Estimates, from a fitted model

In the case of Sr3U3Zn4As4O26, the room-temperature ML-estimated enthalpy of formation from the elements is -2.2 eV/atom.